# Values estimated by a neural network (not first-principles results)

According to ML-r2SCAN+rVV10 with HSE06 band edges, a Cu(110) contact on MgS(100) (remark: this method failed a lab check) has a φBn of 1.13 eV.
At the ML-r2SCAN level, a dilute Al impurity in cubic Ag (Fm-3m, #225) shows an impurity solution energy relative to its pure element of -0.16 eV.
According to ML-r2SCAN, trigonal Zr2ScN3 (P-3m1, #164) has an electrical resistivity at 300 K of 16.2 μΩ cm.
At the ML-r2SCAN+rVV10 with HSE06 band edges level, Cl on S's site in GeSeS (P21/c) (remark: further charges may be stable) shows a (+1/0) CTL above the VBM of 1.54 eV.
According to ML-r2SCAN, orthorhombic Y16Te3AsS12 (Pmmm, #47) has a modulus of elasticity in shear of 47.7 GPa.
At the ML-r2SCAN+rVV10 level, orthorhombic Sc2OSe2 (Ibam, #72) shows an E_form of -2.52 eV/atom.
According to ML-r2SCAN+rVV10, amorphous Si21.4Sc11.1La3.2O64.3 (remark: a learned potential made the glass) has a formation energy per atom of -3.28 eV/atom.
According to an ML model of the study of a defect (r2SCAN+rVV10, against HSE06's band edges), interstitial H in MgHg2BeSe4 (I-42m) (remark: further charges may be stable) has a defect formation energy for a midgap Fermi level, minimized over the allowed atomic chemical potentials of 1.13 eV.
According to ML-r2SCAN, Cd/a-HfSiO4 (remark: a learned potential made the glass; this method failed a lab check) has an effective work function (EWF) of 4.02 eV.
According to ML-r2SCAN with HSE06 band edges, an ErGa2 contact on In2AsP(001) (remark: this method failed a lab check; 4f levels left out) has a φBn of -0.22 eV.
At the ML-HSE06 level, monoclinic Hg5CsBr11(11-1) surface (C2/m, #12) (from the bulk band edges) shows a VBM depth below vacuum of 7.23 eV.
At the ML-r2SCAN level, C19H13N (C2/c) shows an ion-clamped dielectric constant (r²SCAN) of 3.21.